| Compound | Symmetry | Theory | Shear modulus G [GPa] |
|---|---|---|---|
| WGaRe | P3_212 | ML-r2SCAN | 122 |
| CaSnGeS3 | I-42m | ML-r2SCAN | 21.2 |